At the ML-DFT (r2SCAN) level, Ca2Pd4AsGe3 (space group P-4m2) shows a plasma energy of 4.68 eV. At the ML-r2SCAN+U level, RhOF (space group #84) (remark: without LO-TO splitting) shows a highest-frequency Γ mode without LO–TO splitting of 683 cm^-1.